At the ML-r2SCAN+rVV10 with HSE06 band edges level, trigonal SrZn2As2(0001) grown on hexagonal ZnO(0001)A shows a valence offset (film less substrate) of 2.19 eV. According to ML-r2SCAN+rVV10 with HSE06 band edges, P4/nmm Ba2OTe(001) on Fm-3m SrS(100) has a valence offset (film less substrate) of 0.77 eV.